Estimated by a model fitted to DFT

I-42d AgInS2(101) on P3m1 CuScS2(11-20) | ML-predicted r2SCAN+rVV10 | work of interfacial separation 0.89 J/m^2
SmRh(111) covered by Rh(111) | ML-predicted r2SCAN+rVV10 | work of interfacial separation 3.84 J/m^2